Estimates, from a fitted model

For each compound: ML-estimated volume per atom [Å³]; ML-estimated modulus of elasticity [GPa]; ML-estimated shear modulus [gigapascals]
RbPtF5 15.85 31.7 12
Eu3Ga9Sr2 24.4 76 32
SrSiHgSe4 27.1 45.3 18
Mg2Zn2OF6 11.03 123 47
SnSr2Se2O2 22.5 68 27
H6Ru5SrS3O2 [P2_1/c, no. 14] 12.14 86 33
Ba2Hg2OF6 17.01 54 20
RbNd2CuSe4 27.6 61 24
Ca3SbBS3 23.7 65 27
Y2Si3C2 [Cmmm] 15.84 175 71
PH5C7OF6 11.29 10.3 4.1
Nd2Ge4O11 12.47 156 59
Ce3GaI3Br9 34.5 23.8 9
InNdSe3 25.6 66 26
Pt7In12 [Pbam, no. 55] 19.71 118 43
NaP0.8As0.2F6 13.72 18.0 8